# Surrogate-model predictions for real and hypothetical materials

## gallium zirconium nitride GaZr31N32 [Pm-3m, no. 221]
ML-r2SCAN results
resistivity at 300 K: 26.3 μΩ cm

## gold tantalum nitride Au5TaN [P4/mmm, no. 123]
ML-PBEsol + spin-orbit coupling results
resistivity at 300 K: 29.1 μΩ cm

## HgSbAs [I212121, no. 24]
ML-r2SCAN results
resistivity at 300 K: 74 μΩ cm

## PtMn3 [I4mm]
ML-r2SCAN results
resistivity at 300 K: 38.8 μΩ cm

## intermetallic CuZn5 [Immm, no. 71]
ML-r2SCAN results
resistivity at 300 K: 5.6 μΩ cm

## Hf7TiCoB4C2 [P-6m2]
ML-r2SCAN results
resistivity at 300 K: 71 μΩ cm

## intermetallic BaCaNi [C2/m, no. 12]
ML-r2SCAN results
resistivity at 300 K: 47 μΩ cm

## intermetallic V3NiGa4 [Pmn21, no. 31]
ML-PBEsol results
resistivity at 300 K: 94 μΩ cm

## intermetallic ScMgAu2 [Fm-3m, no. 225]
ML-PBEsol results
resistivity at 300 K: 13.1 μΩ cm

## hafnium nickel arsenide Hf6NiAs2 [P-62m, no. 189]
ML-PBEsol + spin-orbit coupling results
resistivity at 300 K: 49 μΩ cm

## lithium niobium telluride LiNb3Te6 [P-3m1, no. 164]
ML-PBEsol results
resistivity at 300 K: 163 μΩ cm

## Ti3In [P63/mmc]
ML-r2SCAN results
resistivity at 300 K: 70 μΩ cm

## intermetallic LiMg3Pb2 [Pn-3m, no. 224]
ML-r2SCAN results
resistivity at 300 K: 37.8 μΩ cm

## copper palladium oxide CuPd2O4 [R3, no. 146]
ML-r2SCAN results
resistivity at 300 K: 59 μΩ cm

## rhenium osmium carbide Re4OsC [P-6m2, no. 187]
ML-r2SCAN results
resistivity at 300 K: 14.7 μΩ cm

## In3Zr9As4Se8 [P-62m, no. 189]
ML-r2SCAN results
resistivity at 300 K: 95 μΩ cm